{"formula": "Ra3Sm4O9", "sg": "R32, No. 155", "xc": "ML-r²SCAN", "shear modulus [GPa]": 46.1}
{"formula": "Be in contact with InAlP2(110)", "xc": "ML-r²SCAN", "interface energy [J/m²]": 1.62}
{"formula": "InTaO2", "sg": "P-1, No. 2", "xc": "ML-r²SCAN", "plasma frequency [eV]": 4.16}
{"formula": "film of cubic CoGa(110) on monoclinic LuNbO4(010)", "xc": "ML-r2SCAN+rVV10 with HSE06 band edges", "remark": "this method failed a lab check", "electron barrier [eV]": 0.82}
{"formula": "Cs2Ba3I8·H2Te", "sg": "Cm, No. 8", "xc": "ML-r2SCAN and r2SCAN+rVV10", "static dielectric constant": 7.9}
{"formula": "Ba2Bi2O5", "sg": "P21/c", "case": "Pb on Bi's site", "xc": "ML-HSE", "remark": "further charges may be stable", "transition level above valence band (0/-1) [eV]": 0.74}
{"formula": "BaCrN2", "sg": "I-42d, No. 122", "case": "neutral vacancy on the nitrogen sublattice (V_{N}), N-rich", "xc": "ML-r²SCAN", "formation energy [eV]": 2.32}
{"formula": "Y8PtCu2", "sg": "C2/m", "case": "(10-1) surface", "xc": "ML-RPBE", "adsorption energy of S by RPBE [eV]": -3.69}
{"formula": "PdPt3In", "sg": "Pnma", "xc": "ML-r2SCAN, quasi-harmonic to first order", "mean linear thermal expansion at 300 K by r2SCAN [10⁻⁶/K]": 11.1}
{"formula": "Rh6CuZn5", "sg": "Immm, No. 71", "xc": "ML-r²SCAN", "shear modulus [GPa]": 75}
{"formula": "FeAg", "sg": "I2_13, No. 199", "xc": "ML-DFT-LDA", "bulk modulus [GPa]": 146}
{"formula": "In in Pd at 450 K", "xc": "ML-r²SCAN", "free energy of segregation to grain boundaries [eV]": -0.12}
{"formula": "RbAgPS3", "sg": "C2/m", "case": "(131) surface", "xc": "ML-RPBE", "adsorption energy of OH by RPBE [eV]": 1.00}
{"formula": "amorphous Sn10As37Sb12Te41", "xc": "ML-r2SCAN+rVV10", "remark": "a learned potential made the glass", "Young's modulus [GPa]": 24.0}
{"formula": "YZnIn12Pt2", "sg": "P2, No. 3", "xc": "ML-r²SCAN", "formation energy [eV/atom]": -0.30}
{"formula": "amorphous Zn45Sb30S25", "xc": "ML-r²SCAN", "remark": "a learned potential made the glass", "static dielectric constant": 20.5}
{"formula": "BaThSn3IrRu", "sg": "P6/mmm", "case": "(11-21) surface", "xc": "ML-r²SCAN", "surface energy [J/m2]": 0.90}
{"formula": "P63/mmc Hf(0001) on P21/m ZrS3(001)", "xc": "ML-r2SCAN+rVV10 with HSE06 band edges", "remark": "this method failed a lab check", "electron barrier [eV]": -0.04}
{"formula": "cubic KCl(100) on cubic MgTe2(100)", "xc": "ML-r2SCAN+rVV10 with HSE06 band edges", "valence offset (film less substrate) [eV]": -2.26}
{"formula": "NiO(SO3)", "sg": "Pnma, No. 62", "xc": "ML-r2SCAN+D4", "static dielectric constant": 7.0}
{"formula": "amorphous Ti49Al45Hf6 oxide", "xc": "ML-r²SCAN", "remark": "a learned potential made the glass", "static dielectric constant": 18.0}
{"formula": "SiP", "sg": "I4mm", "xc": "ML-r²SCAN", "resistivity at 300 K [μΩ cm]": 7.7}
{"formula": "Ge2S", "sg": "I4_1/a, No. 88", "xc": "ML-r2SCAN+rVV10", "electron effective mass [m_e]": 0.32}
{"formula": "AlGa/a-ZrO2 interface", "xc": "ML-r²SCAN", "remark": "a learned potential made the glass", "unrelaxed work of separation [J/m²]": 1.78}